Estimates, from a fitted model

Each compound, then its ML-estimated forbidden gap [eV]
triclinic Ag6Tl2Mg4Pr21As19S68 (space group #1): 1.98
Ce0.99Pr0.01ClO: 3.08
Si0.96Ge0.04O2: 8.28
Ag2GeSe2.03S0.97: 1.40
TaNS: 1.50
CeTe0.1O1.9: 3.06
Cd0.9Ga0.1P0.1S0.9: 2.09
Li0.8Na0.2PO3: 7.88
cubic Fe4GaS8 (space group #216): 0.43
Si0.96Ge0.04C: 2.82
CrSI: 1.23
Na2In2GeS5.95Se0.05: 3.15
Bi2Ca4O19Sb3Y3: 3.28
P0.2Li0.8NiO2: 3.74
Sn0.4Pb0.6S: 0.91
ReRbS2O8: 2.24